Surrogate-model predictions

* I4/mcm Ta5Ge3(110) on Fm-3m RbH(110): estimated r2SCAN+rVV10 (remark: this method failed a lab check: work of separation) work of separation 1.24 J/m²
* cubic TbHg(110) on top of tetragonal Nb3Si2(100): estimated r2SCAN+rVV10 work of separation 2.77 J/m²
* cubic CoGa(110) on top of hexagonal SrIn2P2(0001): estimated r2SCAN+rVV10 (remark: this method failed a lab check: work of separation) work of separation 2.12 J/m²
* C15 HfMo2(111) on top of orthorhombic SrSi6N8(010): estimated r2SCAN+rVV10 (remark: this method failed a lab check: work of separation) work of separation 3.43 J/m²